Estimates from a network trained on simulations for known or invented materials (not calculations).

We ran ML-r2SCAN on a (010) slab of orthorhombic CoGe₂Rh (No. 31) and found that its surface formation energy is 1.67 J m⁻².

When orthorhombic Cu₃Ga₅La₂ (No. 72) is calculated with ML-r2SCAN, the estimated energy band gap is 0.00 eV.

When an In vacancy defect in monoclinic Al₂InSb₃ (No. 9) (in the growth that favours it most) is calculated with ML-r²SCAN+rVV10 with HSE06 band edges (remark: further charges may be stable), the formation energy for E_F in the middle of the band gap is 1.99 eV.

When Ba3SrCu4 (P3m1) is calculated with ML-r²SCAN+rVV10, the estimated energy band gap is 0.00 eV.

When orthorhombic Al₉Au₂Y₃ (No. 71) is calculated with ML-r2SCAN, the enthalpy of formation is -0.54 eV atom⁻¹.

When a (111) slab of monoclinic Li₂Mo₃O₁₅Rb₂Zr₂ (No. 9) (from the bulk band edges) is calculated with ML-r2SCAN, the VBM depth below vacuum is 6.70 eV.

When orthorhombic CsScTe₃Zn (No. 63) is calculated with ML-r2SCAN, the high-frequency dielectric constant ε_∞ (r2SCAN) is 6.90.

We ran ML-r²SCAN+rVV10 with HSE06 band edges on P42/mnm MoO2(101) on Ibam SiS2(010) (remark: this method failed a lab check) and found that its n-type Schottky barrier is 0.79 eV.

When monoclinic Ba₂CdRh (No. 11) is calculated with ML-r2SCAN, the estimated energy band gap is 0.00 eV.

When I4/mmm ZrAl3(001) on C2/c Ba2ZnO3(001), fit 2 is calculated with ML-r²SCAN+rVV10 with HSE06 band edges (remark: this method failed a lab check), the n-type Schottky barrier is 0.86 eV.

When a (101̄0) slab of hexagonal Al₃Au₂La (No. 191) is calculated with ML-r2SCAN, the work function is 3.36 eV.

When AgGaTe₂ (101) [I4̄2d] on an InP (111)B [F4̄3m] substrate is calculated with ML-r²SCAN+rVV10 (remark: this method failed a lab check), the work per unit area to separate the interface into two free surfaces is 0.91 J m⁻².

We ran ML-HSE06 on a learned potential's paths on Vac_Ag migration in trigonal Ag₃Al₂InO₁₀Si₂ (No. 164) (ion charge: 2, path: the easiest) and found that its activation barrier for hopping is 0.48 eV.

We ran ML-r²SCAN+U on triclinic B₂FeO₆Tl (No. 2) and found that its G-modulus is 65 GPa.

We ran ML-r²SCAN+rVV10 with HSE06 band edges on the Al (100)/ML PtS₂ junction (remark: this method failed a lab check) and found that its n-type Schottky barrier is 1.09 eV.

When monoclinic Ge₁₂Mo₁₀O₄₅Sr₈ (No. 15) is calculated with ML-HSE06, the static relative permittivity is 12.2.

We ran ML-r2SCAN on PtBe5 (F-43m) (at 300 K) and found that its isotopically pure lattice thermal conductivity is 20.3 W/m-K.

When Cr2AlO4 (Pmn21) (at 300 K) is calculated with ML-r2SCAN, the isotopically pure lattice thermal conductivity is 18.5 W/m-K.

When rhombohedral lithium metaphosphate (No. 167) is calculated with ML-r²SCANh, the ε_∞ is 2.61.

We ran ML-r2SCAN on a (110) slab of cubic AlNTh₃ (No. 221) and found that its work function is 2.70 eV.

When monoclinic LiO₈Pu₂Sr (No. 12) is calculated with ML-HSE06, the estimated energy band gap is 2.01 eV.

When Fm-3m SrCl2(110) on P42/mnm MnO2(100) is calculated with ML-r²SCAN+rVV10 with HSE06 band edges, the valence-band offset (film minus the substrate) is 0.28 eV.

We ran ML-r²SCAN+D3 on amorphous As37Ge7Te41Se15 (remark: a learned potential made the glass) and found that its formation energy is 0.07 eV atom⁻¹.

When R-3m NaScO2(10-14) on I-42d ZnGeAs2(110) is calculated with ML-r²SCAN+rVV10 with HSE06 band edges, the valence-band offset (film minus the substrate) is -2.38 eV.

We ran ML-r²SCAN+rVV10 on monoclinic AlO₁₇Ti₂V₅ (No. 15) and found that its incompressibility is 102 GPa.

We ran ML-r2SCAN on a neutral Ni vacancy defect in cubic AlCuNiZr (No. 216) (Ni-rich) and found that its ΔE_f is 1.24 eV.

When monoclinic C₁₂H₁₆CaCl₂N₄O₄ (No. 15) is calculated with ML-r²SCAN+rVV10, the hole mass is 7.9 m₀.

When amorphous Si₀.₆₅Y₀.₃₅OxNy (N/(N+O) = 0.5) is calculated with ML-r²SCAN+rVV10 (remark: a learned potential made the glass), the density (d) is 3.79 g cm⁻³.

We ran ML-r2SCAN on amorphous B₀.₄₉Ti₀.₃₂Hf₀.₁₉O₁.₇₅₅ (remark: a learned potential made the glass) and found that its total dielectric constant (electronic + ionic) is 12.0.

When a neutral N vacancy defect in orthorhombic NSiTi₃ (No. 63) (N-rich) is calculated with ML-r2SCAN, the ΔE_f is 4.74 eV.

We ran ML-HSE06 on a (0001) slab of trigonal CsK₂O₈P₂Sc (No. 164) (from the bulk band edges) and found that its VBM depth below vacuum is 6.38 eV.

When amorphous Ge₂₅Hf₈S₆₇ is calculated with ML-r²SCAN+D3 (remark: a learned potential made the glass), the formation energy is -0.41 eV atom⁻¹.